Estimates for ideal, clean interfaces

film of I4/mmm WSi2(110) on Fm-3m TaN(100) by ML-r2SCAN+rVV10 -> work of interfacial separation 3.21 J/m²
TiAl(101) in contact with OsO2(101) by ML-r2SCAN+rVV10 (remark: this method has passed no lab check, and failed one on pairs that react) -> work of separation (WoS) 4.78 J/m²
film of Pm-3m PdCu3(100) on I4/mcm Mo2B(101) by ML-r2SCAN+rVV10 -> work of interfacial separation 3.93 J/m²
Pmn21 Cu2CdSiSe4(110) on Pmn21 Cu2HgSiSe4(110) by ML-r2SCAN+rVV10 -> work of interfacial separation 0.57 J/m²
film of P63/mmc Tm(10-11) on P21/m TiS3(001) by ML-r2SCAN+rVV10 (remark: this method failed a lab check: work of separation) -> work of interfacial separation 3.86 J/m²
film of P-6m2 LiPd(10-10) on P-6m2 WN(0001) by ML-r2SCAN+rVV10 -> work of interfacial separation 4.17 J/m²
film of P-3m1 Ta2C(0001) on R-3m GaGeTe(0001) by ML-r2SCAN+rVV10 (remark: this method failed a lab check: work of separation) -> work of interfacial separation 1.34 J/m²
Fd-3m ZnGa2O4(111) on C2/m As2Te3(100) by ML-r2SCAN+rVV10 -> work of interfacial separation 0.8 J/m²
film of Fm-3m Cu(111) on R-3 NiTiO3(0001) by ML-r2SCAN+rVV10 (remark: this method failed a lab check: work of separation) -> work of interfacial separation 1.34 J/m²
film of Fm-3m Ni(110) on R-3 Mo3Te4(01-12) by ML-r2SCAN+rVV10 -> work of interfacial separation 1.66 J/m²
film of P4/mmm MnIr(101) on Im-3m Mo(100) by ML-r2SCAN+rVV10 -> work of interfacial separation 4.46 J/m²
Fm-3m Pb(100) on P4132 Nb3Al2C(110) by ML-r2SCAN+rVV10 -> work of interfacial separation 1.91 J/m²
film of Fm-3m TaN(100) on P-62m CaP(10-10) by ML-r2SCAN+rVV10 (remark: this method failed a lab check: work of separation) -> work of interfacial separation 1.56 J/m²
film of I4/mmm TiAl3(101) on R-3m LiPb(10-11) by ML-r2SCAN+rVV10 -> work of interfacial separation 1.81 J/m²
C2/m Nb6C5(11-1) on Pmmn Cu3Ge(100) by ML-r2SCAN+rVV10 -> work of interfacial separation 2.98 J/m²
Pm-3m HfRu(110) on F-43m GaAs(110) by ML-r2SCAN+rVV10 (remark: this method failed a lab check: work of separation) -> work of interfacial separation 2.61 J/m²
film of Pm-3m LuMg(100) on Pmmn RuB2(001) by ML-r2SCAN+rVV10 -> work of interfacial separation 3.86 J/m²
Ti(0001) in contact with MoN(10−10) by ML-r2SCAN+rVV10 (remark: this method has passed no lab check, and failed one on pairs that react) -> work of separation (WoS) 4.96 J/m²
film of I4/m XeIF7(001) on Fm-3m KF(100) by ML-r2SCAN+rVV10 -> work of interfacial separation 0.1 J/m²
Sr(111) in contact with C54-structured TiSi2(111) by ML-r2SCAN+rVV10 (remark: this method has passed no lab check, and failed one on pairs that react) -> work of separation (WoS) 1.81 J/m²
film of Cmcm V2B3(111) on P63/mmc Sr(0001) by ML-r2SCAN+rVV10 -> work of interfacial separation 2.1 J/m²
film of P-6m2 LiPd(0001) on Im-3m K(111) by ML-r2SCAN+rVV10 -> work of interfacial separation 1.43 J/m²
film of P6/mmm LaGa2(0001) on Pm-3m ZrRu(100) by ML-r2SCAN+rVV10 -> work of interfacial separation 3.77 J/m²
Pm-3m SrHg(100) on R-3m YOF(0001) by ML-r2SCAN+rVV10 (remark: this method failed a lab check: work of separation) -> work of interfacial separation 0.62 J/m²
film of Im-3m Fe(110) on Pm-3m Ba3SnO(110) by ML-r2SCAN+rVV10 -> work of interfacial separation 1.11 J/m²
film of I4/m Nb5Se4(100) on Fm-3m LaSb(100) by ML-r2SCAN+rVV10 -> work of interfacial separation 0.37 J/m²
film of Pnma Pt2Ge3(100) on Pm-3n V3Sn(111) by ML-r2SCAN+rVV10 -> work of interfacial separation 4.22 J/m²
film of Pm-3m VTc(100) on P42/ncm AuI(001) by ML-r2SCAN+rVV10 (remark: this method failed a lab check: work of separation) -> work of interfacial separation 1.47 J/m²
film of Fm-3m Pd(110) on I4/mmm TiAl3(112) by ML-r2SCAN+rVV10 -> work of interfacial separation 4.29 J/m²
film of P4/mmm CuAu(101) on R-3m NaRhO2(10-14) by ML-r2SCAN+rVV10 (remark: this method failed a lab check: work of separation) -> work of interfacial separation 1.35 J/m²
film of Fm-3m Mg2Sn(111) on P-62m CaAgAs(10-10) by ML-r2SCAN+rVV10 -> work of interfacial separation 1.22 J/m²
film of R-3m Sb(01-15) on Im-3m V(110) by ML-r2SCAN+rVV10 -> work of interfacial separation 2.71 J/m²